{"compound": "glassy Ge76Sb24", "method": "ML-DFT (r2SCAN)", "remark": "a learned potential made the glass", "DC dielectric constant": 27.4}
{"compound": "amorphous Y66Sr34 oxide", "method": "ML-DFT (r2SCAN)", "remark": "a learned potential made the glass", "DC dielectric constant": 16.1}
{"compound": "amorphous Al77Nb18Ti5 oxide", "method": "ML-DFT (r2SCAN)", "remark": "a learned potential made the glass", "DC dielectric constant": 11.9}
{"compound": "amorphous In72Sn16Ga12 oxide", "method": "ML-DFT (r2SCAN)", "remark": "a learned potential made the glass", "DC dielectric constant": 15.6}
{"compound": "amorphous Si42H23B23O12 at 2.539 g/cm³", "method": "ML-DFT (r2SCAN)", "remark": "a learned potential made the glass", "DC dielectric constant": 14.7}
{"compound": "glassy TiO2-TeO2 (molar ratio 61:39)", "method": "ML-DFT (r2SCAN)", "remark": "a learned potential made the glass", "DC dielectric constant": 25.7}
{"compound": "amorphous Sn68Ta19Ga13 oxide", "method": "ML-DFT (r2SCAN)", "remark": "a learned potential made the glass", "DC dielectric constant": 14.9}
{"compound": "glassy SiO2–B2O3–Y2O3 (62.1 mol% SiO2, 22.8 mol% B2O3, 15.2 mol% Y2O3)", "method": "ML-DFT (r2SCAN)", "remark": "a learned potential made the glass", "DC dielectric constant": 6.62}
{"compound": "glassy WO3–CaO–B2O3 (75.9 mol% WO3, 17.1 mol% CaO, 7 mol% B2O3)", "method": "ML-DFT (r2SCAN)", "remark": "a learned potential made the glass", "DC dielectric constant": 9.4}
{"compound": "glassy Si44Se32As24", "method": "ML-DFT (r2SCAN)", "remark": "a learned potential made the glass", "DC dielectric constant": 9.6}
{"compound": "amorphous Pb34Al25As23B18 oxide", "method": "ML-DFT (r2SCAN)", "remark": "a learned potential made the glass", "DC dielectric constant": 11.3}
{"compound": "amorphous Si52Ni21La19B8 oxynitride with 50% N", "method": "ML-DFT (r2SCAN)", "remark": "a learned potential made the glass", "DC dielectric constant": 12.1}